a-Ge–Si–Se (4 at.% Ge, 10 at.% Si and 86 at.% Se) by ML-r²SCAN (remark: a learned potential made the glass) -> low-frequency dielectric constant 7.27
amorphous As24Ge20Se21Te35 by ML-r²SCAN (remark: a learned potential made the glass) -> low-frequency dielectric constant 16.7
amorphous Ta60Si26Bi14 oxide by ML-r²SCAN (remark: a learned potential made the glass) -> low-frequency dielectric constant 14.2
amorphous Si69Zr16Ba15 oxide by ML-r²SCAN (remark: a learned potential made the glass) -> low-frequency dielectric constant 7.48
amorphous W17S79Se4 by ML-r²SCAN (remark: a learned potential made the glass) -> low-frequency dielectric constant 7.17
amorphous silicon zirconium lanthanum oxide (Zr/(Si+Zr+La) = 0.42, La/(Si+Zr+La) = 0.05) by ML-r²SCAN (remark: a learned potential made the glass) -> low-frequency dielectric constant 10.4
amorphous zinc tin gallium oxide (Sn/(Zn+Sn+Ga) = 0.35, Ga/(Zn+Sn+Ga) = 0.23) by ML-r²SCAN (remark: a learned potential made the glass) -> low-frequency dielectric constant 13.9
amorphous titanium tantalum scandium zirconium oxide (Ta/(Ti+Ta+Sc+Zr) = 0.22, Sc/(Ti+Ta+Sc+Zr) = 0.21, Zr/(Ti+Ta+Sc+Zr) = 0.04) by ML-r²SCAN (remark: a learned potential made the glass) -> low-frequency dielectric constant 25.2